ML-HSE06 predicts that C$_6$H$_9$BBr$_3$P (space group P2$_1$/c, No. 14) has an ε$_∞$ of 2.90.

ML-r²SCAN gives the β-Ga$_2$O$_3$ (010)/WSi$_2$ interface an areal energy density of the interface of 1.95 J/m^2.

ML-r²SCAN gives the (201) PtNb$_{12}$Ge$_3$ surface (space group Fm-3, No. 202) a surface energy σ of 2.26 J/m^2.

ML-r2SCAN+rVV10 predicts that Fm-3m NbN(100) on P-62m Pd2Ge(10-10) (remark: this method failed a lab check) has a work per unit area to separate the interface into two free surfaces of 2.08 J/m^2.

ML-r2SCAN+rVV10 predicts that GaBeSbTe (space group R3m, No. 160) (remark: without LO-TO splitting) has an ω$_{max}$(Γ) of 488 cm-1.

ML-r²SCAN predicts that a-Co$_{0.86}$B$_{0.08}$Cr$_{0.06}$ (remark: a learned potential made the glass) has a formation energy E$_f$ of 0.13 eV per atom.

ML-r2SCAN with HSE06 band edges gives N$_\text{O}$ in Co$_2$SiO$_4$ (space group Fddd, No. 70) (under the most favorable growth conditions for the defect) (remark: further charges may be stable) a formation energy (E$_F$ = E$_g$/2) of 1.88 eV.

ML-r2SCAN+rVV10 predicts that non-crystalline InGaSnO$_x$ (In:Ga:Sn = 67:23:10) (remark: a learned potential made the glass) has an elastic modulus of 112 GPa.